Estimates for ideal, clean interfaces

When cubic Ni3Ge(110) deposited on β-SiB3(010) is calculated with ML-predicted r2SCAN+rVV10 (remark: this method failed a lab check: work of separation), the work of separation is 4.15 J/m².
We ran ML-predicted r2SCAN+rVV10 on tetragonal Ti5Te4(110) deposited on orthorhombic AlGaN2(100) [wurtzite (11-20)] (remark: this method failed a lab check: work of separation) and found that its work of separation is 0.97 J/m².
We ran ML-predicted r2SCAN+rVV10 on orthorhombic Ir3Si4(100) deposited on rhombohedral La4Ti3O12(10-14) (remark: this method failed a lab check: work of separation) and found that its work of separation is 1.9 J/m².
When C15 PrMg2(111) deposited on cubic LaRh2(111) is calculated with ML-predicted r2SCAN+rVV10, the work of separation is 2.39 J/m².
We ran ML-predicted r2SCAN+rVV10 on antimony trioxide (100) covered by cadmium(0001) (remark: this method failed a lab check: a work of adhesion's change between two substrates) and found that its work of separation is 0.19 J/m².
We ran ML-predicted r2SCAN+rVV10 on tetragonal Sr2Nb5O9(001) deposited on trigonal calcium magnesium nitride (0001) (remark: this method failed a lab check: work of separation) and found that its work of separation is 1.65 J/m².
When nickel disilicide (111) covered by titanium(0001) is calculated with ML-predicted r2SCAN+rVV10 (remark: this method has passed no lab check, and failed one on pairs that react), the work of separation is 3.97 J/m².
When P6/mmm TaB2(10-11) on P-3m1 MgAl2C2(0001) is calculated with ML-predicted r2SCAN+rVV10 (remark: this method failed a lab check: work of separation), the work of separation is 1.7 J/m².
We ran ML-predicted r2SCAN+rVV10 on C49 zirconium disilicide (001) deposited on cubic magnesium selenide (100) (remark: this method failed a lab check: work of separation) and found that its work of separation is 0.8 J/m².
When rhombohedral RbSmSe2(10-14) deposited on β-TeO3(0001) is calculated with ML-predicted r2SCAN+rVV10, the work of separation is 1.97 J/m².
When fcc platinum(100) deposited on hexagonal scandium monotelluride (10-10) is calculated with ML-predicted r2SCAN+rVV10, the work of separation is 2.65 J/m².
We ran ML-predicted r2SCAN+rVV10 on R-3m TlBiTe2(0001) on R-3 ZnTiO3(0001) and found that its work of separation is 0.37 J/m².
We ran ML-predicted r2SCAN+rVV10 on cubic silicon(110) deposited on tetragonal magnesium silicon arsenide (100) and found that its work of separation is 1.67 J/m².
We ran ML-predicted r2SCAN+rVV10 on Fm-3m Ca(111) on Fm-3m Co2MnAl(100) and found that its work of separation is 2.54 J/m².
When cubic niobium-tin(100) deposited on orthorhombic Ag2BaSnSe4(001) is calculated with ML-predicted r2SCAN+rVV10 (remark: this method failed a lab check: work of separation), the work of separation is 2.29 J/m².
We ran ML-predicted r2SCAN+rVV10 on perovskite yttrium scandate (001) deposited on tetragonal manganese(II) fluoride (100) and found that its work of separation is 1.76 J/m².
We ran ML-predicted r2SCAN+rVV10 on L21 Co2FeAl(100) deposited on hexagonal magnesium(0001) and found that its work of separation is 3.03 J/m².
When trigonal zirconium ditelluride (0001) deposited on monoclinic Ba3As14(010) is calculated with ML-predicted r2SCAN+rVV10 (remark: this method failed a lab check: work of separation), the work of separation is 0.25 J/m².
We ran ML-predicted r2SCAN+rVV10 on Cmcm BaPd(111) on Fd-3m Si(111) (remark: this method failed a lab check: work of separation) and found that its work of separation is 2.17 J/m².
When tetragonal molybdenum disilicide (110) deposited on α-BaCu2S2(001) is calculated with ML-predicted r2SCAN+rVV10 (remark: this method failed a lab check: work of separation), the work of separation is 2.08 J/m².
When B2 TbMg(111) deposited on cubic YMg(110) is calculated with ML-predicted r2SCAN+rVV10, the work of separation is 1.76 J/m².
When hexagonal manganese bismuth (10-10) deposited on cubic PdCu3(110) is calculated with ML-predicted r2SCAN+rVV10, the work of separation is 2 J/m².
We ran ML-predicted r2SCAN+rVV10 on orthorhombic antimony trisulfide (100) deposited on sulvanite-type copper vanadium selenide (110) and found that its work of separation is 0.54 J/m².
We ran ML-predicted r2SCAN+rVV10 on hexagonal titanium monoselenide (10-10) deposited on tetragonal copper dialuminide (110) and found that its work of separation is 1.14 J/m².